{"formula": "Cr1 Sb5 U3", "sg": "C2/m", "case": "Vac(Cr)^{0} defect, Cr-rich", "xc": "ML-DFT (r2SCAN)", "defect formation enthalpy ΔHf [eV]": 0.66}
{"formula": "CdS", "sg": "F-43m", "case": "(100) surface", "xc": "ML-DFT (r2SCAN)", "surface energy σ [J/m^2]": 0.66}
{"formula": "MgScCrMoO6", "sg": "Pc", "xc": "ML-r²SCAN+U", "estimated bandgap energy [eV]": 1.35}
{"formula": "As4 Ge2 Zr3(001) surface", "sg": "Pnma", "xc": "ML-r²SCAN+rVV10", "surface energy σ [J/m^2]": 1.24}